Au2PtGa6 (space group P4/mmm) by ML-DFT-r2SCAN => elastic constant (C66) 14.9 GPa
CaAgIr2 (space group P4/mmm) by ML-DFT-r2SCAN => elastic constant (C66) 62.8 GPa
Ag2ZrY3 (space group P4/mmm) by ML-DFT-r2SCAN => elastic constant (C66) 30.4 GPa
Al2Mg3Hf (space group I41/amd) by ML-DFT-r2SCAN => elastic constant (C66) 58.9 GPa
ordered SrGa0.25Al0.75 (space group Pmm2) by ML-DFT-r2SCAN => elastic constant (C66) 27.2 GPa
NpIr2Si2 (space group P4/nmm) by ML-DFT-r2SCAN => elastic constant (C66) 79.2 GPa
Fe7ZnBa2 (space group P-4m2) by ML-DFT-r2SCAN => elastic constant (C66) 25.0 GPa
Mn8TaHf3 (space group P1) by ML-DFT-r2SCAN => elastic constant (C66) 89.4 GPa
Al7Nb7Be5Mn7B12 (space group Pnma) by ML-DFT-r2SCAN => elastic constant (C66) 164.2 GPa
NbSr2Na3N4 (space group Pnnm) by ML-DFT-r2SCAN => elastic constant (C66) 32.6 GPa
argyrodite Cu8SiSe6 (space group Pmn21) by ML-r²SCAN+rVV10 => elastic constant (C66) 25.4 GPa
Ir2Ag2PtPd2 (space group C2/m) by ML-DFT-r2SCAN => elastic constant (C66) 86.5 GPa
SnZnRhTi (space group Pmmm) by ML-DFT-r2SCAN => elastic constant (C66) 75.1 GPa
AlTa4Te5 (space group C2/m) by ML-DFT-r2SCAN => elastic constant (C66) 26.9 GPa
Sr10Ge6Pt (space group I-42m) by ML-DFT-r2SCAN => elastic constant (C66) 21.2 GPa
Zn3Y2LaP3C6 (space group P21/c) by ML-DFT-r2SCAN => elastic constant (C66) 61.1 GPa